A fitted model's guesses for known or invented materials (not simulated directly):

| compound | method | remark | result |
|---|---|---|---|
| Cd0.4375Mg0.5625S0.5Se0.5/AlAs0.6875P0.3125, coherently strained to (110)-oriented Ge | ML-HSE06 with spin–orbit coupling | this method failed a lab check | conduction band discontinuity ΔEc (positive if higher in AlAs0.6875P0.3125) 0.27 eV |
| In0.125Ga0.875As/In0.5625Al0.125Ga0.3125P, coherently strained to (001)-oriented GaAs | ML-HSE06 with spin–orbit coupling | this method failed a lab check | conduction band discontinuity ΔEc (positive if higher in In0.5625Al0.125Ga0.3125P) 0.34 eV |
| AlAs/AlAs0.875P0.125, coherently strained to (110)-oriented In0.25Al0.75As | ML-HSE06 with spin–orbit coupling | this method failed a lab check | conduction band discontinuity ΔEc (positive if higher in AlAs0.875P0.125) -0.07 eV |
| AlAs0.875P0.125/In0.0625Al0.875Ga0.0625As on Al0.6875Ga0.3125As(001) | ML-HSE06 with spin–orbit coupling | this method failed a lab check | conduction band discontinuity ΔEc (positive if higher in In0.0625Al0.875Ga0.0625As) 0.12 eV |
| GaAs0.5P0.4375Sb0.0625/In0.1875Al0.8125As, coherently strained to (001)-oriented GaAs | ML-HSE06 with spin–orbit coupling | this method failed a lab check | conduction band discontinuity ΔEc (positive if higher in In0.1875Al0.8125As) -0.06 eV |
| Al0.75Ga0.25N/In0.1875Al0.8125N, coherently strained to (0001)-oriented AlN | ML-HSE06 with spin–orbit coupling | this method failed a lab check | conduction band discontinuity ΔEc (positive if higher in In0.1875Al0.8125N) -0.78 eV |
| Ge/AlAs0.125P0.875, coherently strained to (001)-oriented GaP | ML-HSE06 with spin–orbit coupling | this method failed a lab check | conduction band discontinuity ΔEc (positive if higher in AlAs0.125P0.875) -0.42 eV |
| Al0.1875Ga0.8125Sb/InAs, coherently strained to (001)-oriented InP | ML-HSE06 with spin–orbit coupling | this method failed a lab check | conduction band discontinuity ΔEc (positive if higher in InAs) -1.08 eV |